# Neural-network predictions for materials that may not exist (not first-principles results)

When HfRh3 on AlGaN2(000-1) is calculated with ML-DFT-r2SCAN, the interface energy is 1.57 J/m².

We ran ML-DFT-r2SCAN on In<sub>3</sub>GaBiSb [Fmm2] and found that its predicted band gap is 0.00 eV.